# Approximate values from a learned model for possibly hypothetical materials (not calculations)

- Mo3Pt/ZrO2 interface: ML-DFT-r2SCAN (remark: a learned potential made the glass) unrelaxed work of adhesion 2.84 J/m2
- Na8Sn2Ge2SeS3 (C2): ML-DFT-HSE06 predicted E_gap 1.44 eV
- NiZn3 (P-6m2), (0001) surface: ML-r2SCAN+rVV10 specific surface energy 1.39 J/m2
- amorphous BeBaO3 on GaN: ML-r2SCAN with hybrid band edges (remark: a learned potential made the glass; this method failed a lab check) conduction-band offset ΔEc (BeBaO3 relative to GaN) 1.81 eV
- SnAgY (20-23) (P63mc): ML-DFT-r2SCAN electron work function 3.74 eV
- PLu8Y7O32 (Cm): ML-DFT-HSE06 predicted E_gap 5.65 eV
- PbBiS (P213): ML-r2SCAN+rVV10 shear elastic modulus 11.6 GPa
- SrNaBr3 (R3c): ML-DFT-HSE06 predicted E_gap 5.72 eV